Estimates from a network trained on simulations for real and hypothetical materials

According to ML-HSE06, orthorhombic PbB4O7(100) (Pmn21, orthorhombic) (from the bulk band edges) has an ionization potential (IP) of 6.2 eV.

According to ML-r²SCAN, orthorhombic SrMgF4(100) (Cmcm, orthorhombic) (from the bulk band edges) has an ionization potential (IP) of 7.8 eV.

According to ML-HSE06, monoclinic Ba2OAtF(10-1) (C2/m, monoclinic) (from the bulk band edges) has an ionization potential (IP) of 5.0 eV.

According to ML-r2SCAN+U, monoclinic Cs2Zr(SO4)2·6H2O(10-2) (P21/c, monoclinic) (from the bulk band edges) has an ionization potential (IP) of 6.7 eV.

According to ML-HSE06, the (010) surface of MgZrHf2O7 (P21/c) (from the bulk band edges) has an ionization potential (IP) of 8.0 eV.

According to ML-r2SCAN+rVV10, the (001) surface of C6H3B3F9K3 (P-1) (from the bulk band edges) has an ionization potential (IP) of 6.7 eV.

At the ML-HSE06 level, the (0001) surface of K2Pd3SnSe6 (R-3m) (from the bulk band edges) shows an ionization potential (IP) of 3.9 eV.

At the ML-HSE06 level, the (310) surface of Zn2HgSe3 (I4cm) (from the bulk band edges) shows an ionization potential (IP) of 6.0 eV.

At the ML-r2SCAN+rVV10 level, tetragonal Cu2SiS3(101) (P42/mnm, tetragonal) (from the bulk band edges) shows an ionization potential (IP) of 5.2 eV.

At the ML-r²SCAN level, the (20-21) surface of Y3MgZnAs3Se8 (P3) (from the bulk band edges) shows an ionization potential (IP) of 5.3 eV.

According to ML-r²SCAN, rhombohedral LiNO3(10-14) (R-3c, rhombohedral) (from the bulk band edges) has an ionization potential (IP) of 7.7 eV.

At the ML-r²SCAN level, the (130) surface of SrLa2Te4 (Cmcm) (from the bulk band edges) shows an ionization potential (IP) of 4.8 eV.

At the ML-r2SCAN+rVV10 level, cubic Tl3BiS3(100) (P213, cubic) (from the bulk band edges) shows an ionization potential (IP) of 4.9 eV.

According to ML-r2SCAN+rVV10, monoclinic Cu2CdSiS4(111) (P21/m, monoclinic) (from the bulk band edges) has an ionization potential (IP) of 5.2 eV.

According to ML-HSE06, hexagonal Nd3CdAlS7(11-20) (P63, hexagonal) (from the bulk band edges) (remark: 4f levels left out) has an ionization potential (IP) of 5.0 eV.

According to ML-r²SCAN, tetragonal LiBiAs6O16(102) (P4/n, tetragonal) (from the bulk band edges) has an ionization potential (IP) of 7.7 eV.